# A fitted model's guesses for real and hypothetical materials

formula, method, remark, result
Fm-3m LiF(100) on Immm Sr2PdO3(001), ML-r²SCAN+rVV10, this method failed a lab check, work of separation 0.6 J/m²
nitinol/AlGaSb2 (001), ML-r²SCAN with HSE06 band edges, this method failed a lab check, electron barrier 0.4 eV